Approximate values from a learned model for known or invented materials (not simulated directly)

According to ML-r2SCAN+rVV10, FrVP$_{2}$S$_{6}$ (space group P1) has a specific heat at constant volume at 298 K of 0.409 J/(g K).

At the ML-r²SCAN level, La2NiAgN (space group I-4) shows an elastic tensor component C$_{12}$ of 58 GPa.